orthorhombic CsBiHf₂S₆ in #62 by ML-r2SCAN+rVV10 => shear modulus 18.5 GPa
tetragonal Ba₄Bi₂O in #107, La at the Ba position, defect formation energy minimized over growth conditions by ML-r2SCAN+rVV10 with HSE06 band edges (remark: further charges may be stable) => formation energy with Fermi level in mid gap -0.28 eV